In place of calculations or measurements, all entries below give a machine-learned model's estimate of what the named method would yield. Some random noise has been added.

At the ML-HSE06 level, the pair binding energy (energy of the isolated neutral defects minus that of the neutral pair) for an extra Cr atom between lattice sites as a nearest neighbour of an interstitial C atom in SiGe (F-43m) is 1.7 eV.
This section concerns a cluster of three Se substituted next to a vacancy in Si with the Cr interstitial attached (remark: all defects neutral), whose stepwise interstitial binding energy in ML-HSE06 is about 1.59 eV.
Here the binding energy of the added interstitial for the vacancy-centred B2V cluster in germanium after capturing a single W interstitial (remark: all defects neutral) is given by ML-HSE06 as about 4.86 eV.
Evaluating the neutral-state binding energy for the Ta_Ge substitutional defect next to the Cu interstitial in SiGe (F-43m) with ML-HSE06 gives 1.4 eV.
For a vacancy with three B on neighbouring lattice sites in Ge (Fd-3m) with one Li atom in an interstitial position attached, we find the ML-HSE06 trapping energy (energy released when the neutral cluster binds one more neutral interstitial) to be 2.16 eV.
In the case of a single TeV defect in Si with the Ti interstitial attached, the interstitial detachment energy (cost of moving the added interstitial far from the cluster, all species neutral) from ML-HSE06 is 2.9 eV.
Checked the ML-HSE06 neutral complex binding energy for a complex of the Ru_Si substitutional defect and interstitial Sc at nearest-neighbour separation in silicon and got 1.8 eV.
What does ML-HSE06 give for the incremental interstitial binding energy of silicon containing interstitial Ag attached to a dopant-vacancy complex of composition NV (remark: all defects neutral)? 4.53 eV.
The ML-HSE06 prediction for the total binding energy of a complex of one vacancy and one C and two Be on adjoining lattice sites in Si (remark: all defects neutral) is about 3.4 eV.
Entry for one Na atom in place of a host Si atom and Ni on the Ge sublattice on neighbouring sites in SiGe (F-43m): ML-HSE06 pair dissociation energy (energy needed to split the neutral pair into isolated neutral defects) = 1.73 eV.
Estimated interstitial binding energy (relative to the existing neutral cluster and a distant neutral interstitial, positive if bound) for one N atom in an interstitial position trapped by the Mg3V complex in silicon (ML-HSE06): about 4.4 eV.
Based on ML-HSE06, the sequential binding energy (energy with which the preformed neutral cluster holds one further neutral interstitial) for a vacancy with two Zn on neighbouring lattice sites in germanium after capturing the Pt_i defect is estimated at about 3.6 eV.
Checked the ML-HSE06 defect binding energy (pair and separate parts all uncharged, positive means bound) for the first-neighbour pair formed by Ru at a site normally held by Ge and the Pt interstitial in SiGe, ordered as zinc blende (the real alloy is random) and got 1.4 eV.
The predicted pair stabilization energy (energy saved by combining two neutral defects into a neutral complex) for N at a site normally held by Ge paired with the Si monovacancy at nearest-neighbour distance in SiGe (F-43m), using ML-HSE06, is 2.6 eV.
Based on ML-HSE06, the pair binding strength (energy by which the neutral pair lies below its separate neutral constituents) for Pd at a site normally held by Ge in the first coordination shell of substitutional In on the Ge site in Ge is estimated at 0.56 eV.
According to ML-HSE06, the pairing energy (isolated neutral defects minus neutral pair, positive if bound) for the N_i defect adjacent to a single H atom replacing Ge in SiGe (F-43m) equals 3.1 eV.
The pair binding energy (neutral charge states, negative if unbound) that ML-HSE06 assigns to substitutional N on the Si site as a nearest neighbour of Cu substituting for Si in SiGe, ordered as zinc blende (the real alloy is random) is 1.5 eV.
Note on Fe at an interstitial site added to the dopant-decorated vacancy Sb3V in Si (Fd-3m): trap binding energy (last interstitial only, all species neutral, positive if trapped) with ML-HSE06 is 1.51 eV.
